# Approximate values from a learned model for possibly hypothetical materials

amorphous Ga0.27Ge0.35Te0.31Se0.07 | ML-r²SCAN+rVV10 (remark: a learned potential made the glass) | per-atom formation energy -0.12 eV per atom
amorphous Na0.33Al0.33Te0.22Si0.12O1.34 | ML-r²SCAN+rVV10 (remark: a learned potential made the glass) | per-atom formation energy -2.41 eV per atom
amorphous Te55La45 oxide | ML-r²SCAN+rVV10 (remark: a learned potential made the glass) | per-atom formation energy -2.26 eV per atom
amorphous La48Zn28Al24 oxide | ML-r²SCAN+rVV10 (remark: a learned potential made the glass) | per-atom formation energy -3.09 eV per atom
amorphous La0.67Hf0.33O1.665 | ML-r²SCAN+rVV10 (remark: a learned potential made the glass) | per-atom formation energy -3.74 eV per atom
amorphous Ti0.68Te0.32O2 | ML-r²SCAN+rVV10 (remark: a learned potential made the glass) | per-atom formation energy -2.57 eV per atom
amorphous Ge10In7Te73S10 | ML-r²SCAN+rVV10 (remark: a learned potential made the glass) | per-atom formation energy -0.02 eV per atom
amorphous Ba0.61Si0.39O1.39 | ML-r²SCAN+rVV10 (remark: a learned potential made the glass) | per-atom formation energy -3.19 eV per atom
amorphous Si83Y15Ca2 oxynitride with 32% N | ML-r²SCAN+rVV10 (remark: a learned potential made the glass) | per-atom formation energy -2.43 eV per atom
amorphous BAlSiOxNy (B:Al:Si = 41:35:24, O:N = 38:62) | ML-r²SCAN+rVV10 (remark: a learned potential made the glass) | per-atom formation energy -1.72 eV per atom
amorphous MgCaBOxNy (Mg:Ca:B = 64:28:8, O:N = 59:41) | ML-r²SCAN+rVV10 (remark: a learned potential made the glass) | per-atom formation energy -1.96 eV per atom
74In$_2$O$_3$·16Ta$_2$O$_5$·10Ga$_2$O$_3$ glass | ML-r²SCAN+rVV10 (remark: a learned potential made the glass) | per-atom formation energy -2.07 eV per atom
amorphous In15Te47S38 | ML-r²SCAN+rVV10 (remark: a learned potential made the glass) | per-atom formation energy -0.16 eV per atom
amorphous TeLaOxNy (Te:La = 61:39, O:N = 73:27) | ML-r²SCAN+rVV10 (remark: a learned potential made the glass) | per-atom formation energy -1.81 eV per atom
amorphous In0.16Ag0.12As0.05Se0.67 | ML-r²SCAN+rVV10 (remark: a learned potential made the glass) | per-atom formation energy -0.19 eV per atom
amorphous Ta–Ti–Si (50 at.% Ta, 30 at.% Ti and 20 at.% Si) | ML-r²SCAN (remark: a learned potential made the glass) | per-atom formation energy -0.19 eV per atom